Compound  Symmetry  Method  Bulk modulus B [GPa]
BaYCuO₃  P2₁/c, #14  ML-r2SCAN meta-GGA  87
Re₂BO  P-3m1, #164  ML-r2SCAN meta-GGA  166